BaGeTeO₆ (P-6c2, No. 188), substitutional N on the Te site / ML-HSE06 (remark: further charges may be stable) / acceptor ionization energy (0/−): 2.3 eV
MgGeSb₂ (I-42d, No. 122), substitutional Tm on the Mg site / ML-r²SCAN with HSE06 band edges (remark: further charges may be stable; 4f levels left out) / acceptor ionization energy (0/−): 1.0 eV
C₉H₁₂N₆O₅ (P-1, No. 2), C vacancy defect / ML-HSE06 (remark: further charges may be stable) / acceptor ionization energy (0/−): 3.0 eV
LiMg₂AlTe₄ (I-42m, No. 121), Al vacancy defect / ML-r²SCAN+rVV10 with HSE06 band edges (remark: further charges may be stable) / acceptor ionization energy (0/−): 1.3 eV
CH₃EuO₇S (P4₁, No. 76), native H interstitial / ML-HSE06 (remark: further charges may be stable) / acceptor ionization energy (0/−): 3.0 eV
Cs₂NiSe₁₆ (P-4b2, No. 117), Cs vacancy defect / ML-r²SCAN+rVV10 with HSE06 band edges (remark: further charges may be stable) / acceptor ionization energy (0/−): 0.3 eV
NdOCl (P4/nmm, No. 129), substitutional Mg on the O site / ML-r²SCAN with HSE06 band edges (remark: further charges may be stable; 4f levels left out) / acceptor ionization energy (0/−): 5.2 eV
Mg₆SnGe₃O₁₃ (Fd-3m, No. 227), Ge antisite on the Mg site / ML-r²SCAN with HSE06 band edges (remark: further charges may be stable) / acceptor ionization energy (0/−): 2.8 eV
Ca3CdTe4 (P-43m), Br on Te's site / ML-DD-RSH-CAM (remark: further charges may be stable) / acceptor ionization energy (0/−): 3.3 eV
BaZnSnS₄ (Fdd2, No. 43), substitutional Rb on the Ba site / ML-r²SCAN+rVV10 with HSE06 band edges (remark: further charges may be stable) / acceptor ionization energy (0/−): 0.7 eV
ZnO (F-43m), N on O's site / ML-HSE06 (remark: further charges may be stable) / acceptor ionization energy (0/−): 1.5 eV
Hg₂Ge₂BiP₃ (C2, No. 5), Hg vacancy defect / ML-r²SCAN with HSE06 band edges (remark: further charges may be stable) / acceptor ionization energy (0/−): 0.0 eV
FeSi₄As₄ (P1, No. 1), substitutional Ga on the As site / ML-r²SCAN with HSE06 band edges (remark: further charges may be stable) / acceptor ionization energy (0/−): 0.9 eV
Mg₃Ti₂O₇ (Cmc2₁, No. 36), substitutional Mn on the Ti site / ML-HSE06 (remark: further charges may be stable) / acceptor ionization energy (0/−): 2.8 eV
Na7In7CoSbS15 (P-1), S vacancy / ML-HSE06 (remark: further charges may be stable) / acceptor ionization energy (0/−): 1.7 eV
BaZnBi₂O₇ (Ama2, No. 40), substitutional Br on the O site / ML-HSE06 (remark: further charges may be stable) / acceptor ionization energy (0/−): 1.9 eV
SrMgPF (P4/nmm, No. 129), P antisite on the F site / ML-HSE06 (remark: further charges may be stable) / acceptor ionization energy (0/−): 2.1 eV
K₂AsP₂ (Fmmm, No. 69), native P interstitial / ML-HSE06 (remark: further charges may be stable) / acceptor ionization energy (0/−): 0.6 eV
Ag₆TaVSe₈ (P-4m2, No. 115), Se antisite on the Ta site / ML-DD-RSH-CAM (remark: further charges may be stable) / acceptor ionization energy (0/−): 1.2 eV
MgGeAs₂ (I-42d, No. 122), As antisite on the Ge site / ML-r²SCAN with HSE06 band edges (remark: further charges may be stable) / acceptor ionization energy (0/−): 1.4 eV
Ca₆Y₂Ga₄O₁₅ (C2, No. 5), substitutional Fe on the Ca site / ML-DD-RSH-CAM (remark: further charges may be stable) / acceptor ionization energy (0/−): 6.3 eV
ordered CuGa₀.₅Al₀.₅SeS (C2, No. 5), substitutional N on the S site / ML-r²SCAN with HSE06 band edges (remark: further charges may be stable) / acceptor ionization energy (0/−): 0.5 eV
Ba₂InSbO₆ (Fm-3m, No. 225), substitutional K on the Ba site / ML-r²SCAN with HSE06 band edges (remark: further charges may be stable) / acceptor ionization energy (0/−): 0.5 eV
ordered Ga₁.₇₅Al₀.₂₅O₃ (P-1, No. 2), substitutional Ni on the Ga site / ML-HSE06 (remark: further charges may be stable) / acceptor ionization energy (0/−): 1.7 eV
Cu₂WS₄ (I-42m, No. 121), substitutional Ta on the W site / ML-HSE06 (remark: further charges may be stable) / acceptor ionization energy (0/−): 0.5 eV
Ba₂MgBiSb (Cmc2₁, No. 36), substitutional K on the Ba site / ML-HSE06 (remark: further charges may be stable) / acceptor ionization energy (0/−): 0.0 eV
GeIrSe (P2₁, No. 4), substitutional C on the Se site / ML-HSE06 (remark: further charges may be stable) / acceptor ionization energy (0/−): 0.5 eV
rock-salt MgO, substitutional N on the O site / ML-r2SCAN (remark: further charges may be stable) / acceptor ionization energy (0/−): 2.5 eV
BaP₈ (P-1, No. 2), substitutional C on the P site / ML-r²SCAN with HSE06 band edges (remark: further charges may be stable) / acceptor ionization energy (0/−): 0.6 eV
olivine-type Ca₂GeO₄, substitutional C on the O site / ML-r²SCAN with HSE06 band edges (remark: further charges may be stable) / acceptor ionization energy (0/−): 3.8 eV
BiSi₂Se₆ (P-1, No. 2), Si antisite on the Se site / ML-r²SCAN with HSE06 band edges (remark: further charges may be stable) / acceptor ionization energy (0/−): 1.3 eV
Mg₂TaN₃ (C2/m, No. 12), substitutional Si on the Ta site / ML-HSE06 (remark: further charges may be stable) / acceptor ionization energy (0/−): 0.0 eV